# Approximate values from a learned model for known or invented materials (not simulated directly)

Calculations on the β-Al<sub>1.5</sub>Ga<sub>0.5</sub>O<sub>3</sub>–β-Al<sub>1.25</sub>In<sub>0.25</sub>Ga<sub>0.5</sub>O<sub>3</sub> heterointerface, pseudomorphic on β-Ga<sub>2</sub>O<sub>3</sub>(001) with an ML model of a dielectric-dependent hybrid + SOC (remark: this method failed a lab check) yield a hole barrier from β-Al<sub>1.5</sub>Ga<sub>0.5</sub>O<sub>3</sub> into β-Al<sub>1.25</sub>In<sub>0.25</sub>Ga<sub>0.5</sub>O<sub>3</sub> of -0.07 eV. Calculations on a VCoSi contact on H-terminated diamond(001) with ML-r2SCAN yield an interfacial energy σ of 2.85 J/m2. With ML-r2SCAN, we obtain for Y<sub>2</sub>CoPd<sub>3</sub>Ge<sub>4</sub> [P-4m2] a shear modulus of 39.1 GPa. With ML-r2SCAN, we obtain for GaTa on amorphous ZrO2 (remark: a learned potential made the glass; this method failed a lab check) a metal gate effective work function of 4.04 eV. With ML-r2SCAN, we obtain for Mg<sub>3</sub>PAs [P4/mbm] an effective mass of a hole (m*<sub>h</sub>) of 0.62 m_e. Calculations on amorphous Hf31Al29Zr21Sr19 oxynitride with 22% N with ML-r2SCAN (remark: a learned potential made the glass) yield an ε(0) of 16.3. Calculations on a neutral vacancy on the Sc sublattice in ScNiCu<sub>2</sub> [R-3m] (μ_Sc at the Sc-rich limit) with ML-r2SCAN yield a formation enthalpy of 2.70 eV. With ML-r2SCAN, we obtain for the (010) surface plane of Na<sub>3</sub>LiPb<sub>2</sub>O<sub>6</sub> [C2/m] a surface energy σ of 0.76 J/m2. With ML-r²SCAN+rVV10, we obtain for amorphous 70Ta<sub>2</sub>O<sub>5</sub>–12Y<sub>2</sub>O<sub>3</sub>–9Al<sub>2</sub>O<sub>3</sub>–9B<sub>2</sub>O<sub>3</sub> (mol%) (remark: a learned potential made the glass) an elastic modulus of 91 GPa. Calculations on Os(0001) in contact with fluorite-type SrF<sub>2</sub>(111) with ML-r²SCAN+rVV10 with HSE06 band edges yield an electron Schottky barrier of 3.80 eV. Calculations on In<sub>2</sub>Zn<sub>2</sub>VF<sub>12</sub> [P-1] with ML-r²SCAN+U yield a formation energy of -2.79 eV atom⁻¹. Calculations on Cs<sub>6</sub>H<sub>2</sub>BrF<sub>3</sub> [C2/m] with ML-r²SCAN+rVV10 yield an effective mass of a hole (m*<sub>h</sub>) of 8.7 m_e. Calculations on W3Al2Te3 [P3m1] with ML-r2SCAN yield a K<sub>0</sub> of 37.5 GPa. Calculations on a neutral vacancy on the O sublattice in monoclinic Gd<sub>2</sub>MoO<sub>6</sub> (μ_O at the O-rich limit) with ML-r²SCAN+U yield a formation enthalpy of 3.98 eV. Calculations on NaCaPd<sub>8</sub>Al<sub>2</sub> [P4/nmm] with ML-r2SCAN yield a K<sub>0</sub> of 112 GPa. With ML-r²SCAN with HSE06's shift, we obtain for amorphous Fe<sub>0.77</sub>Sb<sub>0.23</sub> (remark: a learned potential made the glass; this method failed a lab check) a predicted Tauc-plot optical bandgap of 2.55 eV.